Learned estimates of DFT results (not first-principles results)

Calculations on RhRuCrGe (R3m) with ML-r2SCAN yield a C_abs/V of a small sphere in water (400–700 nm) of 8.89 μm²/μm³.
With ML-r2SCAN, we obtain for GaIn5Ta2 (P-62m) a C_abs/V of a small sphere in water (700–1350 nm) of 3.81 μm²/μm³.